# Machine-learning estimates for real and hypothetical materials

According to ML-r²SCAN, a (103)-oriented surface of indium tin telluride (In₂SnTe) (P4/nmm) has an E_surf of 0.3 J/m^2.
At the ML-r²SCAN level, the Pr-Ni-Al-Bi compound Pr₂Ni₂AlBi (I-42d) (T = 300 K) shows a lattice thermal conductivity κ_l in the absence of isotopic disorder of 2.4 W m-1 K-1.
According to ML-RPBE, the (111) surface of TaV2 (Ia-3) has a RPBE ΔE_ads(*N) of -2.7 eV.
According to ML-r2SCAN+rVV10, amorphous La₀.₅₅Nb₀.₄₅Ox (remark: a learned potential made the glass) has a mass per unit volume of 5.6 g/cc.